* Al₀.₈₁₂₅Ga₀.₁₈₇₅As/GaAs on GaAs₀.₃₁₂₅P₀.₆₈₇₅(001): ML-HSE06 + SOC (remark: this method failed a lab check) ΔE_v (Al₀.₈₁₂₅Ga₀.₁₈₇₅As relative to GaAs) -0.5 eV
* β-Ga₂O₃(100) with a LaC₂ overlayer: ML-r²SCAN with HSE06 band edges (remark: this method failed a lab check) electron barrier height 0.0 eV